# ML estimates for possibly hypothetical materials (not calculations)

When Si₂Sn₃Ge₄Ir₆ [P3̄] is calculated with ML-DFT (r2SCAN), the plasma frequency is 2.9 eV. When Bi₂Sn₁₂MgPtIr₁₁Ni [R3m] is calculated with ML-DFT (r2SCAN), the predicted band-gap energy is 0.0 eV.